# Predictions of a model fitted to DFT for real and hypothetical materials (not first-principles results)

ML-r2SCAN gives Ba2Zn(BO3)2 [C2/m, #12] a predicted hydrostatic deformation potential of the lowest direct gap (dE/d ln V) of -5.41 eV.
ML-r2SCAN+rVV10 gives SnTeS [P21/c] a predicted hydrostatic deformation potential of the lowest direct gap (dE/d ln V) of 2.69 eV.
ML-r2SCAN predicts that RbSb2Se4 [P-1] has a predicted hydrostatic deformation potential of the lowest direct gap (dE/d ln V) of 1.46 eV.
ML-r2SCAN gives AgCa2BS4 [Pmn21, #31] a predicted hydrostatic deformation potential of the lowest direct gap (dE/d ln V) of 0.58 eV.
ML-r2SCAN+rVV10 predicts that Hf2H4LiO5P [P21/c, #14] has a predicted hydrostatic deformation potential of the lowest direct gap (dE/d ln V) of 0.18 eV.
ML-r2SCAN predicts that BaInCl5 [C2/c, #15] has a predicted hydrostatic deformation potential of the lowest direct gap (dE/d ln V) of -1.49 eV.
ML-r2SCAN gives Mg3Sn2O7 [I4/mmm, #139] a predicted hydrostatic deformation potential of the lowest direct gap (dE/d ln V) of -8.93 eV.
ML-r2SCAN predicts that BaSnHIBrF [P4/nmm, #129] has a predicted hydrostatic deformation potential of the lowest direct gap (dE/d ln V) of 2.93 eV.
ML-r2SCAN gives SrCN2 [I-42d, #122] a predicted hydrostatic deformation potential of the lowest direct gap (dE/d ln V) of -3.22 eV.
ML-r2SCAN predicts that BiGaWO6 [P-31c, #163] has a predicted hydrostatic deformation potential of the lowest direct gap (dE/d ln V) of 4.69 eV.
ML-r2SCAN+U gives Fe3Ga2Si3O12 [Cc, #9] a predicted hydrostatic deformation potential of the lowest direct gap (dE/d ln V) of -3.04 eV.
ML-r2SCAN gives ZnCd3Se4 [R3m] a predicted hydrostatic deformation potential of the lowest direct gap (dE/d ln V) of -2.31 eV.
ML-r2SCAN predicts that SrPdF6 [Fm-3m] has a predicted hydrostatic deformation potential of the lowest direct gap (dE/d ln V) of -1.70 eV.
ML-r2SCAN predicts that Zn2ZrTiN4 [P2/m, #10] has a predicted hydrostatic deformation potential of the lowest direct gap (dE/d ln V) of 0.40 eV.
ML-r2SCAN predicts that Sr5Nb12V8O55 [P-1, #2] has a predicted hydrostatic deformation potential of the lowest direct gap (dE/d ln V) of -1.25 eV.
ML-r2SCAN predicts that GdZr6TaO16 [P1, #1] has a predicted hydrostatic deformation potential of the lowest direct gap (dE/d ln V) of -1.58 eV.
ML-r2SCAN predicts that ZrRu2O6 [P42/mnm, #136] has a predicted hydrostatic deformation potential of the lowest direct gap (dE/d ln V) of 0.49 eV.
ML-r2SCAN+rVV10 predicts that Mg2Zn2N2IBr [P-1, #2] has a predicted hydrostatic deformation potential of the lowest direct gap (dE/d ln V) of -3.03 eV.
ML-r2SCAN gives CaPd(SO4)2 [R-3, #148] a predicted hydrostatic deformation potential of the lowest direct gap (dE/d ln V) of -0.54 eV.
ML-r2SCAN predicts that AgInW2O8 [C2/c, #15] has a predicted hydrostatic deformation potential of the lowest direct gap (dE/d ln V) of 3.40 eV.
ML-r2SCAN+rVV10 gives Ra2Sb2O2Te3 [C2/m, #12] a predicted hydrostatic deformation potential of the lowest direct gap (dE/d ln V) of 1.31 eV.
ML-r2SCAN predicts that Ba2PdZrO6 [P21/c, #14] has a predicted hydrostatic deformation potential of the lowest direct gap (dE/d ln V) of -3.81 eV.
ML-r2SCAN predicts that Pb15Zr16ReO48 [Cm, #8] has a predicted hydrostatic deformation potential of the lowest direct gap (dE/d ln V) of 1.29 eV.
ML-r2SCAN+rVV10 gives C10H18Cu2N4O10 [P-1, #2] a predicted hydrostatic deformation potential of the lowest direct gap (dE/d ln V) of 0.50 eV.